Estimated by a model fitted to DFT

| Compound | Space group | System | Method | Remark | Result |
|---|---|---|---|---|---|
| wurtzite aluminum nitride | - | (Lu_{Al}–Mg_{Al}) defect complex | estimated HSE06 | shallow levels aren't counted | (0/−1) thermodynamic transition level above the valence band edge 0.82 eV |
| monoclinic hafnium dioxide | P21/c, monoclinic | (Be_{Hf}–F_{i}) defect complex | estimated HSE06 | - | E_bind (energy cost of separating the pair) for (Be_{Hf}-F_{i})[−3] from Be_{Hf}[−2] + F_{i}[−1] 0.06 eV |
| 4H-silicon carbide | - | (Ga_{Si}–Sc_{C}) defect complex | surrogate HSE06 | shallow levels aren't counted | (−1/−2) thermodynamic transition level above the valence band edge 2.68 eV |
| diamond cubic silicon | - | (Fe_{i}–Ni_{i}) defect complex | ML-predicted HSE06 | - | E_bind (energy cost of separating the pair) for neutral defects 0.18 eV |